Machine-learning estimates, not calculations

## wurtzite GaN, P on the N sublattice adjacent to one Co atom in an interstitial position
surrogate HSE06 results
remark: shallow levels aren't counted
location of ε(+3/+2) above the valence band edge: 0.33 eV

## 4H-SiC, F_C-Cl_i complex
estimated HSE06 results
binding energy (positive if they attract) (F_C(+1) + Cl_i(+1) → F_C–Cl_i(+2)): 2.21 eV

## HfO2 (Pca21), Cr interstitial beside B on the Hf site
estimated HSE06 results
complex binding energy for total charge +1: 2.16 eV

## quartz (SiO2) (P3221), As on Si's site next to B on Si's site
ML-estimated HSE06 results
remark: shallow levels aren't counted
0/-2 ionization level above the VBM: 5.4 eV